Calculated results with some random noise added

approximate HSE06 predicts that the +2 state of Sn atom at an interstitial site in Si [Fd-3m] (diamond-cubic) has a hopping barrier for long-range diffusion (in all three dimensions) of 1.67 eV.
approximate r2SCAN predicts that interstitial Ag atoms in the 0 charge state in Si2N2O [Cmc21] (orthorhombic, unpaired electrons: 1) has a migration barrier (along [0 0 1]) of 0.93 eV.
approximate r2SCAN gives the +4 state of C interstitial in ZrSiO4 (zircon-type) a hopping barrier for long-range diffusion (along [0 0 1]) of 2.01 eV.
approximate r2SCAN predicts that Si migration by the vacancy mechanism in Ir [Fm-3m] (fcc, on Ir's site, paired with a vacancy of Ir) has an activation energy for migration (in all three dimensions) of 1.48 eV.
approximate r2SCAN gives Cl(i)^-1 in anatase TiO2 a rate-limiting migration barrier (within the (0 0 1) plane) of 0.41 eV.
approximate r2SCAN gives vacancy-mediated P diffusion in TiSi2 [Fddd] (C54, on Si's site, paired with a vacancy of Si) a kinetic barrier to long-range diffusion (along [1 0 0]) of 0.79 eV.
approximate r2SCAN gives interstitial Br atoms in charge state +1 in InGaZnO4 [P2/m] (ordered crystalline) a hopping barrier for long-range diffusion (along [0 1 0]) of 1.25 eV.
approximate HSE06 predicts that the K interstitial in charge state +1 in wurtzite BeO has a hopping barrier for long-range diffusion (within the (0 0 1) plane) of 1.15 eV.
approximate r2SCAN predicts that Zr_Sn + V_Sn complex [-4] in SnO2 (rutile) has a rate-limiting migration barrier (in all three dimensions) of 3.67 eV.
approximate HSE06 predicts that N migration by the interstitial mechanism in CaF2 [Fm-3m] (fluorite-type, charge -1, unpaired electrons: 2) has a migration barrier (in all three dimensions) of 0.72 eV.
approximate r2SCAN gives S_Se bound to a nearest-neighbour Se vacancy in the +2 charge state in zinc-blende ZnSe an activation energy for migration (in all three dimensions) of 1.72 eV.
approximate r2SCAN predicts that Ag on interstitial sites in the +1 charge state in Al2O3 [C2/m] (θ-phase) (remark: The lowest form's or the saddle's largest moves, in the smaller cell and then in HSE06, add up to over 0.8 Å, so HSE06's value is less sure) has a kinetic barrier to long-range diffusion (along [0 1 0]) of 0 eV.
approximate r2SCAN predicts that interstitial Co diffusion in In2O3 [Ia-3] (bixbyite, charge +2, unpaired electrons: 3) has a rate-limiting migration barrier (in all three dimensions) of 0.79 eV.
approximate r2SCAN gives Li on interstitial sites, q = +1 in zinc-blende GaAs a migration barrier (in all three dimensions) of 1.05 eV.
approximate r2SCAN gives interstitially diffusing Na [+1] in BN [F-43m] (zinc-blende) a kinetic barrier to long-range diffusion (in all three dimensions) of 2.03 eV.
approximate r2SCAN predicts that interstitial Mn diffusion in SiGe [F-43m] (ordered zinc-blende, charge 0, unpaired electrons: 3) has an energy barrier for diffusion (excluding formation) (in all three dimensions) of 0.87 eV.
approximate r2SCAN gives Zn on interstitial sites, q = +2 in rhombohedral LiTaO3 a long-range migration barrier (within the (0 0 1) plane) of 2.16 eV.
approximate r2SCAN predicts that migration of interstitial In in YOF [R-3m] (rhombohedral, charge +3) (remark: r2SCAN's barrier changed by +0.36 eV from the smaller supercell to the larger, so it may not be converged in the cell's size; In r2SCAN the search met a form with two or more host atoms on other elements' sites, 3.2 eV under the path's top; The lowest form's or the saddle's largest moves, in the smaller cell and then in HSE06, add up to over 0.8 Å, so HSE06's value is less sure) has a migration enthalpy (within the (0 0 1) plane) of 3.3 eV.
approximate HSE06 gives interstitial Ge atoms, q = +2 in diamond a migration barrier (in all three dimensions) of 4.84 eV.
approximate HSE06 gives Mn interstitial [+2] in wurtzite AlN (unpaired electrons: 5) a long-range migration barrier (within the (0 0 1) plane) of 0.51 eV.
approximate HSE06 predicts that migration of interstitial La in Sc2O3 [Ia-3] (bixbyite, charge +3) has a long-range migration barrier (in all three dimensions) of 2.21 eV.
approximate HSE06 gives Mn atom at an interstitial site [+2] in tetragonal SrTiO3 (unpaired electrons: 3) (remark: If the spin changes on the way, to 5 unpaired electrons, the barrier in r2SCAN in the smaller cell could be as low as 1.53 eV) a migration energy (in all three dimensions) of 1.96 eV.
approximate r2SCAN gives diffusing He interstitials, q = 0 in AlAs (zinc-blende) a migration enthalpy (in all three dimensions) of 0.47 eV.
approximate HSE06 gives the -3 state of Li_Zn–V_Zn pair in zinc-blende ZnTe (remark: The guest and the vacancy have formal charges of one sign, so they may repel, and be kept together only by the definition) a diffusion barrier (in all three dimensions) of 1.77 eV.